## Sr2Au3CuGe4 (P-4m2, tetragonal)
ML-DFT (r2SCAN) results
ε2 at 0.75 eV excluding the intraband (Drude) term: 38.3

## La2Cd4In3Ga (P-4m2)
ML-DFT (r2SCAN) results
ε2 at 0.75 eV excluding the intraband (Drude) term: 33.9

## La8Y2In (C2/m, monoclinic)
ML-DFT (r2SCAN) results
ε2 at 0.75 eV excluding the intraband (Drude) term: 69

## Ti4Mn3Be12Bi3 (Immm)
ML-DFT (r2SCAN) results
ε2 at 0.75 eV excluding the intraband (Drude) term: 37.1